According to ML-r2SCAN+rVV10, the Rh(001)–Pd2Si(11−21) interface (remark: this method failed a lab check) has a work of separation of 4.20 J/m².
According to ML-DFT-HSE06, orthorhombic K3InAuBr9 (Pbcm) has an estimated band gap of 2.07 eV.